Properties predicted by machine learning (not calculations)

Crystal & Space group & Case & Theory & Remark & Result \\
\hline
strontium zinc oxide & Pmc2$_{1}$, #26 & fluorine replacing oxygen (F$_\text{O}$) & ML-HSE06 & further charges may be stable & transition level ε(0/1+) measured from the VBM 3.41 eV \\
a-(HfO$_{2}$)$_{0.795}$(La$_{2}$O$_{3}$)$_{0.096}$(Lu$_{2}$O$_{3}$)$_{0.054}$(B$_{2}$O$_{3}$)$_{0.054}$ & - & - & ML-r2SCAN+rVV10 & a learned potential made the glass & mass density 8.40 g cm⁻³ \\